Within ML-r²SCAN, the TiAl3–GaAs(001) interface is found to have an interfacial energy σ of 0.91 J/m^2.
Within ML-r²SCAN, the Ni2In–N-terminated diamond(110) interface is found to have an interfacial energy σ of 4.91 J/m^2.
Within ML-r²SCAN, the Zr3Ga2–AlGaN2(0001) interface is found to have an interfacial energy σ of -0.07 J/m^2.
the IrSn2–AlGaSb2(001) interface was studied in ML-r²SCAN, where its interfacial energy σ equals 0.67 J/m^2.
Within ML-r²SCAN, ZrPt3 on AlGaAs2(110) is found to have an interfacial energy σ of 0.80 J/m^2.
Cr3Si on O-terminated diamond(111) was studied in ML-r²SCAN, where its interfacial energy σ equals -3.74 J/m^2.
Within ML-r²SCAN, the YGa6–AlAs(001) interface is found to have an interfacial energy σ of 0.14 J/m^2.
the WC–N-terminated diamond(001) interface was studied in ML-r²SCAN, where its interfacial energy σ equals 4.35 J/m^2.
the MgRh–InAlP2(110) interface was studied in ML-r²SCAN, where its interfacial energy σ equals -0.15 J/m^2.
Ni2Ga3 on 6H-SiC(0001) was studied in ML-r²SCAN, where its interfacial energy σ equals 1.89 J/m^2.
the Nb3Ge–AlGaN2(000-1) interface was studied in ML-r²SCAN, where its interfacial energy σ equals 0.57 J/m^2.
the ScPd2Ga–BAs(001) interface was studied in ML-r²SCAN, where its interfacial energy σ equals 0.51 J/m^2.
Nb3Au2 on InAs(001) was studied in ML-r²SCAN, where its interfacial energy σ equals 0.36 J/m^2.
the AuGa–diamond(001) interface was studied in ML-r²SCAN, where its interfacial energy σ equals 4.13 J/m^2.
Within ML-r²SCAN, the Be2Fe–InAlAs2(001) interface is found to have an interfacial energy σ of 1.88 J/m^2.
Ni on O-terminated diamond(111) was studied in ML-r²SCAN, where its interfacial energy σ equals -2.07 J/m^2.